{"compound": "tetragonal BiAl₂S₄", "space_group": "P4/nnc, No. 126", "system": "interstitial H atom, in the growth that favours it most", "method": "ML-r2SCAN with HSE06 band edges", "remark": "further charges may be stable", "formation energy with Fermi level in mid gap [eV]": 1.56}
{"compound": "Fe₃Al(110)/Pt₃Ge(101)", "method": "ML-r2SCAN+rVV10", "remark": "this method failed a lab check", "work of separation [J/m²]": 4.21}
{"compound": "Ni(001)/YAlO₃(010) (orthorhombic perovskite type)", "method": "ML-r2SCAN+rVV10", "remark": "this method failed a lab check", "work of separation [J/m²]": 2.36}
{"compound": "Pnma YF3(010) on Fm-3m PbS(100)", "method": "ML-r2SCAN+rVV10 with HSE06 band edges", "valence offset (film less substrate) [eV]": -6.15}
{"compound": "orthorhombic Pt₅AuZn₇", "space_group": "Imm2, No. 44", "method": "ML-r²SCAN", "predicted band gap [eV]": 0.00}
{"compound": "rhombohedral Zn₃AlAsS₃", "space_group": "R3m, No. 160", "method": "ML-r²SCAN", "electronic permittivity by r2SCAN": 6.12}
{"compound": "Cs2NaNiF6", "space_group": "C2/m", "system": "at 300 K", "method": "ML-r2SCAN+U", "isotopically pure lattice thermal conductivity [W/(m K)]": 1.29}
{"compound": "triclinic BaZr₆O₁₃", "space_group": "P1̄, No. 2", "method": "ML-r2SCANh", "static dielectric constant": 20.0}